{"formula": "monolayer GaTe on Rh(100)", "xc": "ML-r2SCAN+rVV10 with HSE06 band edges", "remark": "this method failed a lab check", "electron barrier [eV]": 0.90}
{"formula": "1L-ZrSe2 contacted by TiN (100)", "xc": "ML-r2SCAN+rVV10 with HSE06 band edges", "remark": "this method failed a lab check", "electron barrier [eV]": 0.18}
{"formula": "1L-TiS3 contacted by Ni (110)", "xc": "ML-r2SCAN+rVV10 with HSE06 band edges", "remark": "this method failed a lab check", "electron barrier [eV]": 0.24}
{"formula": "1L-MoS2 contacted by NbS2", "xc": "ML-r2SCAN+rVV10 with HSE06 band edges", "remark": "this method failed a lab check", "electron barrier [eV]": 1.74}
{"formula": "monolayer SnS2 on Pt(111)", "xc": "ML-r2SCAN+rVV10 with HSE06 band edges", "remark": "this method failed a lab check", "electron barrier [eV]": 0.33}
{"formula": "1L-InSe contacted by Fe (100)", "xc": "ML-r2SCAN+rVV10 with HSE06 band edges", "remark": "this method failed a lab check", "electron barrier [eV]": 0.86}
{"formula": "monolayer SnO on Mg(0001)", "xc": "ML-r2SCAN+rVV10 with HSE06 band edges", "remark": "this method failed a lab check", "electron barrier [eV]": 1.48}
{"formula": "1L-MoSi2N4 contacted by Ru (10-10)", "xc": "ML-r2SCAN+rVV10 with HSE06 band edges", "remark": "this method failed a lab check", "electron barrier [eV]": 0.13}
{"formula": "1L-α-In2Se3 (tetrahedral In down) contacted by PtTe", "xc": "ML-r2SCAN+rVV10 with HSE06 band edges", "remark": "this method failed a lab check", "electron barrier [eV]": 0.75}
{"formula": "monolayer WS2 on NbS2", "xc": "ML-r2SCAN+rVV10 with HSE06 band edges", "remark": "this method failed a lab check", "electron barrier [eV]": 1.98}
{"formula": "1L-SnO contacted by AuAl2 (111)", "xc": "ML-r2SCAN+rVV10 with HSE06 band edges", "remark": "this method failed a lab check", "electron barrier [eV]": 1.62}
{"formula": "monolayer PtSe2 on In(101)", "xc": "ML-r2SCAN+rVV10 with HSE06 band edges", "remark": "this method failed a lab check", "electron barrier [eV]": 0.62}